Surrogate-model predictions

## orthorhombic MoP2(111)/cubic LaCd(110) interface
ML-r2SCAN+rVV10 results
work of separation: 2.46 J/m²

## I4/mmm Y2BiO2(103) on Pm-3m HoHg(100)
ML-r2SCAN+rVV10 results
work of separation: 1.96 J/m²

## cubic ThN(100)/orthorhombic AgCuS(010) interface
ML-r2SCAN+rVV10 results
remark: this method failed a lab check: work of separation
work of separation: 1.84 J/m²

## F-43m TmNiSb(100) on F-43m BP(100)
ML-r2SCAN+rVV10 results
work of separation: 2.84 J/m²

## A15 Nb3Au(111)/L12 NbRh3(100) interface
ML-r2SCAN+rVV10 results
work of separation: 4.68 J/m²

## rhombohedral Bi(01-15)/bcc W(111) interface
ML-r2SCAN+rVV10 results
work of separation: 2.67 J/m²

## C15 ZrW2(110)/cubic SrPd2(100) interface
ML-r2SCAN+rVV10 results
work of separation: 3.7 J/m²

## P4/nmm LaOF(101) on R-3m Ba2PCl(01-12)
ML-r2SCAN+rVV10 results
work of separation: 0.32 J/m²

## tetragonal FePt(100)/β-Ta2N(0001) interface
ML-r2SCAN+rVV10 results
work of separation: 6.11 J/m²

## fcc Co(100)/cubic NbRuSb(100) interface
ML-r2SCAN+rVV10 results
remark: this method failed a lab check: work of separation
work of separation: 2.86 J/m²

## Pt(001)/zinc blende-structured BN(110) interface
ML-r2SCAN+rVV10 results
remark: this method failed its lab check
work of separation: 1.84 J/m²

## rock-salt MgO(100)/orthorhombic Bi2TeO6(110) interface
ML-r2SCAN+rVV10 results
work of separation: 0.88 J/m²

## monoclinic Cu2SiS3(010)/cubic CoO(100) interface
ML-r2SCAN+rVV10 results
work of separation: 0.78 J/m²

## cubic MgAg(111)/cubic CoSi2(111) interface
ML-r2SCAN+rVV10 results
work of separation: 2.1 J/m²

## Fm-3m NdTe(100) on Ia-3 Lu2O3(100)
ML-r2SCAN+rVV10 results
remark: this method failed a lab check: work of separation
work of separation: 1.09 J/m²

## tetragonal CoSn2(110)/C15 HfMo2(111) interface
ML-r2SCAN+rVV10 results
work of separation: 4.42 J/m²